Machine-learning estimates, not calculations

When a complex of an I atom occupying an O site and N in place of one O atom in polar orthorhombic HfO2 is calculated with ML-predicted HSE06 (remark: shallow levels aren't counted), the energy of the +4/+2 transition below the conduction band bottom is 4.65 eV.
We ran ML-predicted HSE06 on a nearest-neighbor pair of an extra, interstitial carbon atom and substitutional palladium on the silicon sublattice in diamond cubic Si (remark: shallow levels aren't counted) and found that its 0/-1 thermodynamic level below the CBM is 0.39 eV.
When the nearest-neighbour configuration of Sc on the Zn sublattice and N at a site normally held by O in wurtzite ZnO (space group P63mc) is calculated with ML-HSE06 (remark: shallow levels aren't counted), the +1/0 thermodynamic level below the CBM is 1.83 eV.
When the Si interstitial paired with Zn substituting for Si at nearest-neighbour distance in beta-Si3N4 is calculated with ML-HSE06 (remark: shallow levels aren't counted), the distance of the +2/+1 level below the conduction band is 5.23 eV.
When interstitial carbon beside zinc in place of one aluminum atom in alpha-Al2O3 is calculated with ML-predicted HSE06 (remark: shallow levels aren't counted), the charge transition level (-1/-2) below the conduction band minimum is 2.5 eV.
We ran surrogate HSE06 on a complex of N replacing an O atom and W replacing a Zn atom in InGaZnO4 (space group P2/m) (an ordered alloy) (remark: shallow levels aren't counted) and found that its transition level below conduction band (+3/+2) is 0.88 eV.
When B occupying one Si site and an interstitial Be atom on neighbouring sites in α-quartz SiO2 (space group P3221) is calculated with estimated HSE06 (remark: shallow levels aren't counted), the energy of the +1/-1 transition below the conduction band bottom is 1.31 eV.
We ran ML-estimated HSE06 on Na at an interstitial site next to the F-on-O substitution in monoclinic ZrO2 (remark: shallow levels aren't counted) and found that its transition level below conduction band (+2/0) is 0.4 eV.
We ran surrogate HSE06 on Zr on Zn's site next to interstitial Li in sphalerite (ZnS) (remark: shallow levels aren't counted) and found that its +3/+1 thermodynamic level below the CBM is 1.65 eV.
We ran surrogate HSE06 on gallium in place of one boron atom beside fluorine replacing an arsenic atom in zinc-blende BAs (remark: shallow levels aren't counted) and found that its 0/-1 level below the conduction band minimum is 0.45 eV.
We ran ML-HSE06 on Nb replacing a W atom beside K replacing a W atom in bulk 2H-WS2 (remark: shallow levels aren't counted) and found that its -1/-2 level below the conduction band minimum is 0.75 eV.
When Lu occupying one Ga site next to a vacancy on the N sublattice in wurtzite GaN is calculated with ML-predicted HSE06 (remark: shallow levels aren't counted), the 0/-1 transition level relative to the CBM (downward) is 0.11 eV.
When the Mn_i-Na_i complex in 4H-SiC (space group P63mc) is calculated with surrogate HSE06 (remark: shallow levels aren't counted), the ε(+3/+2) measured down from the conduction band edge is 2.6 eV.
When Ga on Sb's site next to Ti on Ga's site in cubic GaSb is calculated with ML-predicted HSE06 (remark: shallow levels aren't counted), the CBM-referenced depth of ε(0/-1) is 0.73 eV.
We ran ML-predicted HSE06 on O substituting for Mg next to P in place of one O atom in rock-salt MgO (remark: shallow levels aren't counted) and found that its transition level below conduction band (+3/+2) is 5.04 eV.
When carbon at an oxygen site next to gallium substituting for strontium in tetragonal SrTiO3 (space group I4/mcm) is calculated with surrogate HSE06 (remark: shallow levels aren't counted), the +3/+1 level below the conduction band minimum is 0.7 eV.
We ran ML-predicted HSE06 on Mg on Si's site next to a vacancy of Si in sinoite (Si2N2O) (remark: shallow levels aren't counted) and found that its distance of the -4/-5 level below the conduction band is 1.99 eV.
When interstitial Be next to interstitial Ni in C (space group Fd-3m) is calculated with surrogate HSE06 (remark: shallow levels aren't counted), the 0/-1 transition level relative to the CBM (downward) is 0.57 eV.
When Ag substituting for Al next to an extra, interstitial C atom in wurtzite AlN is calculated with ML-predicted HSE06 (remark: shallow levels aren't counted), the E_C − ε(+1/0) is 4.11 eV.
When the Mg_Y-Sn_Y pair in bixbyite Y2O3 is calculated with ML-HSE06 (remark: shallow levels aren't counted), the depth of the 0/-2 level below the CBM is 1.48 eV.
We ran ML-HSE06 on the Ca_In substitutional defect as a nearest neighbour of Sn occupying one In site in bixbyite In2O3 (space group Ia-3) (remark: shallow levels aren't counted) and found that its depth of the +1/0 level below the CBM is 2.24 eV.
When W on the B site paired with an extra, interstitial Na atom in hexagonal BN is calculated with ML-HSE06 (remark: shallow levels aren't counted), the +2/+1 level below the conduction band minimum is 3.14 eV.
We ran surrogate HSE06 on a nearest-neighbor pair of an extra, interstitial K atom and a missing Hf atom in HfZrO4 (space group Pc) (an ordered alloy) (remark: shallow levels aren't counted) and found that its transition level below conduction band (+1/0) is 4.22 eV.